Values estimated by a neural network for real and hypothetical materials (not simulated directly).

GaGdNi2 (No. 51) by ML-r2SCAN -> K_0 106 GPa
AlSeY2 (No. 63) by ML-r2SCAN -> K_0 73 GPa